Estimated by a model fitted to DFT

| compound | functional | remark | work of separation W_sep [J/m²] |
|---|---|---|---|
| tetragonal Ti5Se4(100)/monoclinic TiS3(10-1) interface | ML-estimated r²SCAN+rVV10 | this method failed a lab check: work of separation | 0.8 |
| tetragonal TiAl3(001)/tetragonal Cu2HgSiTe4(001) interface | ML-estimated r²SCAN+rVV10 | this method failed a lab check: work of separation | 1.8 |